BaGe2O5 in No. 64, Sb-on-Ge substitution (SbGe), at the allowed chemical potentials that minimize its formation energy
functional: ML-r²SCAN with HSE06 band edges
remark: further charges may be stable
defect formation energy E^f for a mid-gap Fermi level: -0.65 eV

Sb2Te2Se in No. 166, Te vacancy (VTe), at the allowed chemical potentials that minimize its formation energy
functional: ML-r²SCAN+rVV10 with HSE06 band edges
remark: further charges may be stable
defect formation energy E^f for a mid-gap Fermi level: 1.24 eV

Ti2Se9 in P-1, N on Se's site, in the growth that favours it most
functional: ML-r²SCAN+rVV10 with HSE06 band edges
remark: further charges may be stable
defect formation energy E^f for a mid-gap Fermi level: 2.81 eV

NdPS in No. 62, Cl-on-S substitution (ClS), at the allowed chemical potentials that minimize its formation energy
functional: ML-r²SCAN with HSE06 band edges
remark: further charges may be stable
defect formation energy E^f for a mid-gap Fermi level: -0.30 eV

CaV2PdW2O13 in No. 44, O vacancy (Vac_O), at the allowed chemical potentials that minimize its formation energy
functional: ML-r²SCAN with HSE06 band edges
remark: further charges may be stable
defect formation energy E^f for a mid-gap Fermi level: 1.46 eV

scheelite ZrGeO4, Ge antisite on the Zr site (GeZr), at the allowed chemical potentials that minimize its formation energy
functional: ML-r²SCAN with HSE06 band edges
remark: further charges may be stable
defect formation energy E^f for a mid-gap Fermi level: 2.18 eV

SrCdP2O7 in No. 14, H in an interstitial position (H_i)
functional: an ML model of the study of a defect (r²SCAN, against HSE06's band edges)
remark: further charges may be stable
E_form (mid-gap Fermi level, growth conditions favoring the defect): 0.93 eV

AgMg2AlTe4 in No. 121, O in an interstitial position (O_i)
functional: an ML model of the study of a defect (r²SCAN+rVV10, against HSE06's band edges)
remark: further charges may be stable
E_form (mid-gap Fermi level, growth conditions favoring the defect): 2.60 eV

GaAl3N4 in No. 6, C-on-N substitution (CN)
functional: an ML model of the study of a defect (r²SCAN, against HSE06's band edges)
remark: further charges may be stable
E_form (mid-gap Fermi level, growth conditions favoring the defect): 2.76 eV

Y2Hf17ZrO39 in No. 227, Hf vacancy (VHf), at the allowed chemical potentials that minimize its formation energy
functional: ML-r²SCAN with HSE06 band edges
remark: further charges may be stable
defect formation energy E^f for a mid-gap Fermi level: 2.40 eV

Zn4Te3Se in No. 215, Cl-on-Se substitution (ClSe)
functional: an ML model of the study of a defect (r²SCAN+rVV10, against HSE06's band edges)
remark: further charges may be stable
E_form (mid-gap Fermi level, growth conditions favoring the defect): 0.74 eV

Pr2Br5 in No. 11, Mg-on-Pr substitution (MgPr)
functional: an ML model of the study of a defect (r²SCAN+rVV10, against HSE06's band edges)
remark: further charges may be stable
E_form (mid-gap Fermi level, growth conditions favoring the defect): 0.72 eV